crystal & symmetry & theory & remark & result \\
\hline
NaLuS2(10-14) with a TaC(100) overlayer & - & ML-r2SCAN+rVV10 & this method failed a lab check & work of interfacial separation 0.89 J m-2 \\
Pd8CuAg5Hg2 & P4/mmm & ML-r2SCAN & - & predicted energy gap 0.00 eV \\
Te3MgRh8 & R3m & ML-r2SCAN & - & predicted energy gap 0.00 eV \\
Ge(001) with a ScSn2 overlayer & - & ML-r2SCAN & - & γ_int 0.31 J m-2 \\
Ta3Ru & C222_1 & ML-r2SCAN, from the Fermi surface & - & mean free-carrier plasma frequency ωpl 4.15 eV \\
SrNbSbO6 & P3 & ML-r2SCAN & - & me* 1.13 m0 \\
Ba2Mg3Co12PtRh4 & Cm & ML-r2SCAN & - & incompressibility 95 GPa \\
LiBeAlSe3 & Cc & ML-G0W0 with spin-orbit coupling & - & predicted energy gap 4.71 eV \\